formula & space group & case & functional & remark & result \\
\hline
CuFMnSe & No. 129 & neutral V(F), fluorine-rich environment & ML-r²SCAN & - & formation energy E_f 5.3 eV \\
(041)-oriented Ca2Ge3Pd4 surface & No. 64 & - & ML-r²SCAN & - & surface energy σ 1.0 J/m² \\
InNb3S6 & P-62m & (10-10) surface & ML-r²SCAN & - & surface energy σ 0.9 J/m² \\
LiScSn & No. 216 & - & ML-r²SCAN & - & high-frequency dielectric constant 15 \\
In17.4Ge12.3Zn9.9O60.5 glass & - & - & ML-r²SCAN & a learned potential made the glass & ε(0) 13 \\
Sr2Ag2Sb & Fdd2 & (120) surface & ML-r²SCAN & - & E_vac − EF 3.0 eV \\
RhFeO3 & P2/m & - & ML-r2SCAN+rVV10 & - & predicted band gap 0.6 eV \\
Ba3Pm2Se3Te3 & No. 113 & Te vacancy diffusion, ion charge: -2, path: the easiest & ML-r2SCAN+rVV10 on a learned potential's paths & - & migration barrier Em 1.5 eV \\